Machine-learning estimates, not calculations

## gallium arsenide (GaAs), defect pair of a Ga-on-As antisite defect and interstitial vanadium
ML-predicted HSE06 hybrid DFT results
binding energy of the complex ((Ga$_{As}$–vanadium$_{i}$)$^{0}$ from Ga$_{As}^{-1}$ + vanadium$_{i}^{+1}$, energy cost of separating the pair): 1.55 eV

## alpha-Al2O3 in R-3c, C on O's site next to Fe on Al's site
ML-estimated HSE06 hybrid DFT results
binding energy of the complex ((C$_{O}$–Fe$_{Al}$)$^{+1}$ from C$_{O}^{+1}$ + Fe$_{Al}^{0}$, energy cost of separating the pair): 1.81 eV

## ordered Hf$_{0.5}$Zr$_{0.5}$O$_{2}$ in #7, B–P complex (B$_{Zr}$–P$_{Zr}$), ordered alloy phase
surrogate HSE06 hybrid DFT results
binding energy of the complex ((B$_{Zr}$–P$_{Zr}$)$^{-5}$ from B$_{Zr}^{-2}$ + P$_{Zr}^{-3}$, energy cost of separating the pair): 0.17 eV

## gallium nitride (GaN), K–Re complex (K$_{Ga}$–Re$_{Ga}$)
ML-estimated HSE06 hybrid DFT results
binding energy of the complex (Fermi energy at the conduction band edge, energy cost of separating the pair): 0.4 eV

## indium phosphide (InP), Si–Sr complex (Si$_{P}$–Sr$_{In}$)
surrogate HSE06 hybrid DFT results
binding energy of the complex ((Si$_{P}$–Sr$_{In}$)$^{0}$ from Si$_{P}^{-1}$ + Sr$_{In}^{+1}$, energy cost of separating the pair): 0.74 eV

## HfO2 in Pca21, Li on Hf's site next to Nb on Hf's site
ML-estimated HSE06 hybrid DFT results
binding energy of the complex (Fermi energy at the conduction band edge, energy cost of separating the pair): -1.35 eV

## CuAu-type In$_{0.5}$Ga$_{0.5}$As, Ga–W complex (Ga$_{As}$–W$_{Ga}$), ordered alloy phase
estimated HSE06 hybrid DFT results
binding energy of the complex (neutral pair from neutral constituents, energy cost of separating the pair): 1.85 eV

## alpha-quartz GeO2 in P3121, W on Ge's site next to interstitial F
ML-HSE06 hybrid DFT results
binding energy of the complex ((W$_{Ge}$–F$_{i}$)$^{+1}$ from W$_{Ge}^{+2}$ + F$_{i}^{-1}$, energy cost of separating the pair): 2.19 eV